Estimates from a network trained on simulations.

At the ML-r2SCAN meta-GGA level, Ta3Mn3Si3Sb4Ru (Pm) shows an elastic constant (C66) of 86.7 GPa. According to ML-r2SCAN+rVV10, IrN2O7 (P2_1) has an elastic constant (C66) of 16.8 GPa. At the ML-r2SCAN meta-GGA level, the lanthanum zirconium sulfide LaZrS (P2_1/m) shows an elastic constant (C66) of 47.6 GPa. According to ML-r2SCAN meta-GGA, Nb3MoRu2 intermetallic (Cmmm) has an elastic constant (C66) of 85.4 GPa. According to ML-r2SCAN+rVV10, C4H12CuN10O2 (P21/c) has an elastic constant (C66) of 11.0 GPa. According to ML-r2SCAN meta-GGA, Ti3Nb12V3GeW (P-1) has an elastic constant (C66) of 42.5 GPa. According to ML-r2SCAN meta-GGA, Mn2CuNi2Pt3 intermetallic (F222) has an elastic constant (C66) of 113.5 GPa. According to ML-r2SCAN meta-GGA, the yttrium magnesium platinum phosphide Y2MgPt3P4 (P-4m2) has an elastic constant (C66) of 34.7 GPa.